ML estimates for materials that may not exist (not first-principles results).

According to ML-r²SCAN, a dilute Al solute in Sn (I41/amd) has a ΔH_sol (elemental solute reference) of 0.4 eV.
According to ML-r2SCAN+rVV10, hexagonal NdGa2(10-11) deposited on CaFe2O4-type SrIn2O4(001) (remark: this method failed a lab check) has a separation work of 1.7 J/m^2.
At the ML-r2SCAN+rVV10 with HSE06 band edges level, cubic Mg2Sn(111)/cubic GaN(111)A shows a valence-band edge of Mg2Sn above that of GaN of 2.3 eV.
According to an ML model of an optimally tuned hybrid with spin-orbit coupling, barium tungstate (I41/a, no. 88) has a predicted band gap of 7.6 eV.
According to ML-r2SCAN+rVV10, PdS2 monolayer on a TiTe2 electrode has an unrelaxed separation energy per unit area of 0.3 J/m^2.
At the ML-HSE level, non-crystalline Al0.57Ga0.43O0.913N0.391 (remark: a learned potential made the glass) shows a predicted E_gap (incl. tail states) of 3.6 eV.
At the ML-r2SCAN+rVV10 level, La3PaS7 (Cmcm, no. 63) (remark: without LO-TO splitting) shows an ω_max(Γ) of 361 1/cm.
At the ML-r²SCAN level, FePdP (C2/m, no. 12) shows a predicted band gap of 0.0 eV.
According to ML-r2SCAN+rVV10 with HSE06 band edges, orthorhombic YF3(010)/trigonal TiSe2(0001) has a valence-band edge of YF3 above that of TiSe2 of -5.0 eV.
According to an ML model of a dielectric-dependent hybrid + SOC, the PbHf0.25Sn0.75O3/BaSn0.5Ge0.5O3 heterojunction, coherently strained to (001)-oriented BaSn0.5Ge0.5O3 (remark: this method failed a lab check) has a conduction-band edge of BaSn0.5Ge0.5O3 above that of PbHf0.25Sn0.75O3 of -2.3 eV.
According to an ML model of a learned potential, amorphous Si36Al33Sr31 oxide has a ρ_mass of 3.2 g cm⁻³.
According to an ML model of a dielectric-dependent hybrid + SOC, the β-Al1.25In0.25Ga0.5O3/β-AlIn0.25Ga0.75O3 heterojunction, coherently strained to (010)-oriented β-In2S3 (remark: this method failed a lab check) has a valence-band edge of β-Al1.25In0.25Ga0.5O3 above that of β-AlIn0.25Ga0.75O3 of -0.1 eV.
At the ML-r2SCAN+rVV10 level, amorphous La36In33Zr31 oxide (remark: a learned potential made the glass) shows a ΔE_form of -3.1 eV/atom.
At the ML-r²SCAN level, MnNbVSe4 (Cm) shows an electron-phonon resistivity at 300 K of 157 micro-ohm cm.
According to an ML model of a learned potential, non-crystalline Si0.97Sr0.03O1.313N0.438 has a ρ_mass of 2.5 g cm⁻³.
At the ML model of a dielectric-dependent hybrid + SOC level, La0.5Y0.5ScO3/KTaO3 on LaScO3(001) (remark: this method failed a lab check) shows a valence-band edge of La0.5Y0.5ScO3 above that of KTaO3 of -0.1 eV.
According to ML-r2SCAN+rVV10, tetragonal Ba2SnO4(001) deposited on hexagonal NbB2(10-11) (remark: this method failed a lab check) has a separation work of 1.0 J/m^2.
According to ML-r²SCAN, an ordered Na0.75Cs0.25TaO3(120) slab (Pm, no. 6) has a surface formation energy of 1.0 J/m^2.
At the ML-r²SCAN level, a dilute Ge solute in titanium (P63/mmc, no. 194) shows a ΔH_sol (elemental solute reference) of -1.4 eV.
At the ML-r2SCAN+rVV10 level, Ba7Ru4O (C2/m, no. 12) shows a G-modulus of 9 GPa.
At the ML-HSE level, Ba2PdAlO6 (I4/m, no. 87) shows a predicted band gap of 0.0 eV.
According to ML-HSE, GdRhO3 (Pnma) has a high-frequency dielectric constant of 6.6.
According to ML-DD-RSH-CAM, Rb on Dy's site in RbDyS2 (R-3m) (remark: further charges may be stable; 4f levels left out) has an ε(-1/0) − Ev of 1.0 eV.
According to ML-r2SCAN on a learned potential's paths, S migration by the vacancy mechanism in Ta3S4 (P63/m) (path: the easiest) has a migration barrier Em of 2.5 eV.